* hexagonal LaPdGa [P6_3/mmc]: ML-r2SCAN meta-GGA reflectance (dip in reflectance) 36.2 %
* CaGa4Mn [P6/mmm]: ML-r2SCAN meta-GGA reflectance (dip in reflectance) 55.2 %
* orthorhombic CaAl4Zn2 [Cmmm]: ML-r2SCAN meta-GGA reflectance (dip in reflectance) 68.4 %
* CaNbB7C [C2/m]: ML-r2SCAN meta-GGA reflectance (dip in reflectance) 32.9 %
* orthorhombic Fe6GaRh [Cmmm]: ML-r2SCAN meta-GGA reflectance (dip in reflectance) 50.2 %
* InHf5P6 [C2/m]: ML-r2SCAN meta-GGA reflectance (dip in reflectance) 38.5 %
* rhombohedral NiPd2IrAl4 [R-3m]: ML-r2SCAN meta-GGA reflectance (dip in reflectance) 34.7 %
* tetragonal TaAl2VAg6Pd6 [P4/mmm]: ML-r2SCAN meta-GGA reflectance (dip in reflectance) 52.5 %
* tetragonal SrPtZnAs2 [P4/nmm]: ML-r2SCAN meta-GGA reflectance (dip in reflectance) 33.2 %
* trigonal Mg2Au4In3 [P-3m1]: ML-r2SCAN meta-GGA reflectance (dip in reflectance) 75.9 %
* Y4InN3 [P63/mmc]: ML-r²SCAN+rVV10 reflectance (dip in reflectance) 22.6 %
* rhombohedral Na2TcPb [R3m]: ML-r2SCAN meta-GGA reflectance (dip in reflectance) 42.0 %